Approximate values from a learned model for materials that may not exist

| compound | space group | theory | predicted onset above band gap [eV] |
|---|---|---|---|
| LaY3S6 | No. 11 | ML-r2SCAN shifted to the HSE06 gap | 0.75 |